Surrogate-model predictions

YF3 [Pnma], migration of interstitial Ni, orthorhombic, charge +1 / ML-estimated r2SCAN / diffusion barrier: 1.22 eV
germanium, one Na atom in an interstitial position paired with Sb substituting for Ge at nearest-neighbour distance / ML-HSE06 / energy released by the reaction Sb_Ge(+1) + Na_i(+1) + 2 e⁻ → Sb_Ge–Na_i(0): -0.03 eV
WS2 [P63/mmc], migration of interstitial Pd, bulk 2H, charge 0 / surrogate r2SCAN / diffusion barrier: 0.84 eV
β-Ga2O3, F_i interstitial beside sulfur on the oxygen site / ML-HSE06 / complex binding energy with E_F at mid-gap: 0.83 eV
ZnSe, S_Se-V_Se pair in the 0 charge state, zinc-blende / estimated HSE06 / migration barrier: 2.3 eV
α-Al2O3, Cu_i interstitial beside As on the O site / ML-estimated HSE06 (remark: shallow levels aren't counted) / charge transition level (+5/+4) below the conduction band minimum: 7.48 eV
zinc-blende GaP, O_P–V_P complex in charge state -2 / ML-predicted r2SCAN / migration barrier: 2.7 eV
wurtzite AlN, one N atom in an interstitial position with Zn occupying one Al site as its nearest neighbour / ML-predicted HSE06 / binding energy (Fermi level at the conduction band's bottom): -1.28 eV
wurtzite GaN, complex of molybdenum substituting for gallium and interstitial nitrogen / surrogate HSE06 (remark: shallow levels aren't counted) / energy of the +3/+2 transition above the valence band top: 0.34 eV
HfO2 [Pca21], mobile interstitial Ti in charge state 0, polar orthorhombic / ML-estimated r2SCAN / hopping barrier for long-range diffusion: 2.3 eV
rutile SnO2 [P42/mnm], complex of Mo in place of one Sn atom and substitutional Mo on the Sn sublattice / ML-HSE06 (remark: shallow levels aren't counted) / E(+2/+1) − E_VBM: 2.32 eV
wurtzite ZnO, single K atom replacing Zn next to interstitial K / estimated HSE06 / binding energy (positive if they attract) (K_Zn(-1) + K_i(+1) → K_Zn–K_i(0)): 0.71 eV
4H-SiC, In_Si-V_Si pair / ML-estimated HSE06 (remark: shallow levels aren't counted) / thermodynamic charge transition level (-3/-4) from the valence band: 3.03 eV
C [Fd-3m], Si(C) diffusing via V(C) carrying total charge 0, diamond-cubic / surrogate HSE06 / long-range migration barrier: 8.15 eV
zinc-blende GaSb, Lu_Ga-O_i pair / ML-HSE06 / binding energy for E_F pinned at mid-gap: 0.29 eV
cuprite (Cu2O), Al in place of one Cu atom paired with Sr at a Cu site / estimated HSE06 / neutral-state association energy: 0.34 eV
zinc-blende ZnTe, Ta_Zn-Zr_Zn complex / estimated HSE06 / energy lowering upon pairing, Ta_Zn(0) + Zr_Zn(0) → Ta_Zn–Zr_Zn(0): 0.33 eV
anatase TiO2, Y on Ti's site next to interstitial Cl / estimated HSE06 (remark: shallow levels aren't counted) / E_C − ε(+2/+1): 2.78 eV
bulk 2H-MoS2, Ag_Mo-Sn_Mo complex / estimated HSE06 / binding energy with the Fermi level at the valence band's top: 0.35 eV
rutile GeO2, C_O-Y_Ge complex / estimated HSE06 / fixed-charge binding energy (q = -2): -0.96 eV
BeO, Ta on interstitial sites, q = +5, wurtzite / surrogate HSE06 / activation energy for migration: 3.35 eV
SiGe, ordered as zinc blende (the real alloy is random), nearest-neighbor pair of a Co_i interstitial and a Bi atom occupying a Ge site / ML-estimated HSE06 (remark: shallow levels aren't counted) / location of ε(+1/0) above the valence band edge: 0.92 eV
ZrSiO4 [I41/amd], Zr interstitial in the first coordination shell of the Mg_Zr substitutional defect / estimated HSE06 (remark: shallow levels aren't counted) / -1/-2 ionization level above the VBM: 6.06 eV
zinc-blende InP, first-neighbour pair formed by the F-on-P substitution and substitutional Mn on the In site / ML-HSE06 (remark: shallow levels aren't counted) / transition level above valence band (+1/0): 1.18 eV